Surrogate-model predictions

When a N–Se defect pair (N_O–Se_O) in rutile SnO₂ is calculated with estimated HSE06, the E_bind (positive if bound) for N_O⁰ + Se_O⁺ -> (N_O-Se_O)⁺ is 1.04 eV.
We ran ML-estimated HSE06 on a K–Mn defect pair (K_Zr–Mn_Zr) in HfZrO₄ in Pc (ordered alloy phase) and found that its E_bind (positive if bound) for neutral pair from neutral constituents is 1.04 eV.
When a Cl–O defect pair (Cl_C–O_C) in 4H-SiC is calculated with surrogate HSE06, the E_bind (positive if bound) for Cl_C⁺ + O_C⁺ -> (Cl_C-O_C)²⁺ is 1.03 eV.
When a Mn–Zr defect pair (Mn_Ga–Zr_Ga) in wurtzite GaN in P6₃mc is calculated with ML-predicted HSE06, the E_bind (positive if bound) for neutral pair from neutral constituents is 2.21 eV.
When P on Hf's site next to interstitial F in monoclinic HfO2 in P21/c is calculated with ML-HSE06, the E_bind (positive if bound) for P_Hf³⁻ + Fᵢ⁻ -> (P_Hf-Fᵢ)⁴⁻ is -0.1 eV.
When Mg on Ga's site next to interstitial Ga in beta-Ga2O3 in C2/m is calculated with ML-HSE06, the E_bind (positive if bound) for Mg_Ga⁻ + Gaᵢ³⁺ -> (Mg_Ga-Gaᵢ)²⁺ is 2 eV.
When an Al–W defect pair (Al_Ga–W_Ga) in zinc-blende GaAs is calculated with ML-predicted HSE06, the E_bind (positive if bound) for neutral pair from neutral constituents is 0.05 eV.
When a Nb–Zr defect pair (Nb_Zn–Zr_Zn) in zinc-blende ZnSe is calculated with estimated HSE06, the E_bind (positive if bound) for p-type limit, E_F = E_v is -0.51 eV.
We ran estimated HSE06 on a Fe–Ti defect pair (Fe_Al–Ti_Al) in wurtzite AlN in P6₃mc and found that its E_bind (positive if bound) for Fe_Al⁻ + Ti_Al⁻ -> (Fe_Al-Ti_Al)²⁻ is -0.17 eV.
We ran ML-HSE06 on Hf on W's site next to Na on W's site in 2H-WS2 in P63/mmc and found that its E_bind (positive if bound) for Hf_W⁰ + Na_W⁻ -> (Hf_W-Na_W)⁻ is 0.94 eV.
When an In–Mg defect pair (In_Zr–Mg_Zr) in monoclinic ZrO₂ is calculated with ML-estimated HSE06, the E_bind (positive if bound) for In_Zr⁺ + Mg_Zr⁺ -> (In_Zr-Mg_Zr)²⁺ is 0.65 eV.
We ran ML-estimated HSE06 on a Li–Fe defect pair (Li_La–Feᵢ) in rhombohedral LaAlO₃ in R-3c and found that its E_bind (positive if bound) for Li_La⁰ + Feᵢ³⁺ -> (Li_La-Feᵢ)³⁺ is 2.31 eV.
We ran ML-estimated HSE06 on Al on O's site next to Nb on Al's site in α-Al2O3 in R-3c and found that its E_bind (positive if bound) for neutral pair from neutral constituents is 2.73 eV.
We ran surrogate HSE06 on interstitial H next to interstitial N in α-quartz SiO2 in P3221 and found that its E_bind (positive if bound) for neutral pair from neutral constituents is 5.21 eV.
We ran ML-HSE06 on C on Ge's site next to La on Ge's site in α-quartz GeO2 in P3121 and found that its E_bind (positive if bound) for C_Ge⁰ + La_Ge⁰ -> (C_Ge-La_Ge)⁰ is 1.54 eV.
We ran estimated HSE06 on a P–S defect pair (P_In–S_O) in bixbyite In₂O₃ in Ia-3 and found that its E_bind (positive if bound) for Fermi level at the host's own trapped hole's level is -1.6 eV.